Note: every value here is a machine-learned estimate of the named method's result; none was calculated or measured. Some random noise has been added.

Method: ML-HSE06 hybrid DFT; property: pairing energy (neutral defects, isolated defects minus complex); structure: Na on Si's site next to interstitial Sc in diamond cubic Si (Fd-3m); value: 3.1 eV.
The ML-r2SCAN meta-GGA result for the work of separation after relaxation of Ta-terminated TaN (0001) (tungsten carbide type) coated with Cr (110), with a sheet density of 4.7e14 H atoms per cm² at the boundary (remark: not checked against measurements) is 5.26 J/m2.
Result for interstitial Fe at an interface site in the Pt/Ge (110) stack (remark: an idealized interface), ML-r2SCAN meta-GGA level, interfacial segregation energy (energy at the preferred interface site, taking the semiconductor interior as zero): about -2.0 eV.
Question: For the V_Mo defect and B substituting for Mo side by side in 1L-MoS2, what is the pair binding energy (neutral charge states, negative if unbound) in ML-HSE06 hybrid DFT? Answer: 1.6 eV.
